All results below come from a machine-learned surrogate that estimates what the named method would give; none is a calculation or measurement. Some random noise has been added.

The relaxed work of separation (cost per unit area of detaching the film, with the impurity on the more favourable face) that ML-estimated r2SCAN+rVV10 assigns to the interface between AgMg(110) and Mg-ended MgB2(0001) (aluminium diboride structure) containing H at 0.17 monolayer coverage (remark: this method has passed no lab check, and failed one on pairs that react) is about 1.94 J/m2.
Method: ML-estimated HSE06; property: binding energy (cost of moving the two defects far apart, all species neutral); structure: Ge (Fd-3m) with the Br-on-Ge substitution sitting right next to Cl occupying one Ge site; value: 2.46 eV.
Going by ML-estimated r2SCAN, the segregation energy (final minus initial energy as the dopant leaves the semiconductor interior for the best interface site) for an interstitial N atom in the interfacial region of Pt2Ge (Fe2P type)/Si(111) (remark: an idealized interface) should be about -0.9 eV.
This section concerns a pair of adjacent defects in germanium comprising substitutional Zr on the Ge site and the In_Ge substitutional defect, whose pair binding strength (energy by which the neutral pair lies below its separate neutral constituents) in ML-estimated HSE06 is -0.32 eV.
Evaluating the defect-pair binding energy (all species neutral, positive for attraction) for the Ga_Si substitutional defect and Se on the Ge sublattice side by side in SiGe, ordered as zinc blende (the real alloy is random) with ML-estimated HSE06 gives 1.70 eV.
The interfacial work of separation (both surfaces relaxed, impurity retained by the one that binds it more strongly) that ML-estimated r2SCAN+rVV10 assigns to the K(110)-on-anti-CdI2-type Ta2C(01-11) interface carrying 1.6 H atoms per square nanometre (remark: this method has passed no lab check, and failed one on pairs that react) is 0.9 J/m2.
For the work of separation (relaxed, with the impurity staying on whichever surface gives the lower energy) of CuAu(101) on anti-CdI2-type Ta2C(01-11) with 0.62 ML of Cl where the two meet (remark: this method has passed no lab check, and failed one on pairs that react), ML-estimated r2SCAN+rVV10 yields 0.7 J/m2.
With ML-estimated r2SCAN, the solute segregation energy (energy with the dopant at its preferred interface site less that with it in the semiconductor) for an interstitial Mn atom sitting between the amorphous Ti0.8B0.2O1.63N0.18 film and the SiGe(001) surface (remark: an idealized interface; a learned potential made the glass) is about 0.03 eV.
